Surrogate-model predictions (not first-principles results):

We ran ML-r2SCAN on Th3CuSnS7 in P63 and found that its static dielectric constant is 20.7.

We ran ML-r2SCAN on ILaO9V2 in No. 57 and found that its static dielectric constant is 16.5.

We ran ML-r2SCANh on Cs2O3Pb in No. 36 and found that its static dielectric constant is 10.4.

We ran ML-r2SCAN on CaCdO8S2 in No. 31 and found that its static dielectric constant is 9.1.

We ran ML-r2SCAN on Ba2SnSe3F2 in Pnma and found that its static dielectric constant is 10.6.

When BaNi3Se4 in No. 3 is calculated with ML-r2SCAN and r2SCAN+rVV10, the static dielectric constant is 16.6.

We ran ML-r2SCAN and r2SCAN+rVV10 on BaLaLiS3 in No. 63 and found that its static dielectric constant is 13.7.

When Ba3LaGaO6 in R-3c is calculated with ML-r2SCAN, the static dielectric constant is 21.6.

We ran ML-HSE06 on GaTaO4 in C2/m and found that its static dielectric constant is 13.9.

When O12SnTi4Zr in No. 2 is calculated with ML-HSE06, the static dielectric constant is 44.1.

When LiP3Si2 in No. 115 is calculated with ML-r2SCAN and r2SCAN+rVV10, the static dielectric constant is 10.4.

When Na2O4P in No. 2 is calculated with ML-PBEsol+U, the static dielectric constant is 6.17.